{"compound": "La2NiSb4", "space_group": "No. 115", "method": "ML-DFT (r2SCAN)", "real part of the relative permittivity at 633 nm": 0.4}